Predictions of a model fitted to DFT for known or invented materials:

Task: estimate the ML-r2SCAN+U and HSE06 result for Sr3NiV2O9 (P-3m1, no. 164).
Answer: ε_ion 56

Task: estimate the ML-r2SCAN result for Er(SO3)F (P-1, no. 2).
Answer: ε_ion 5.1

Q: What does ML-r2SCAN+rVV10 and HSE06 give for Ba2BiBS5 (Pnma, no. 62)?
A: The ε_ion is 9.6.

Q: What does ML-r2SCAN give for Sr2BiV3O11 (P-1, no. 2)?
A: The ε_ion is 13.1.